Machine-learning estimates

ML-r2SCAN+rVV10 run on rhombohedral Bi2Te2S (0001) on perovskite CaSnO3 (001) finished: interfacial dipole shift = -0.3 eV
ML-r2SCAN+rVV10 run on trigonal HfS2 (0001) on orthorhombic AlGaN2 (010) [wurtzite (10-10)] finished: interfacial dipole shift = -0.1 eV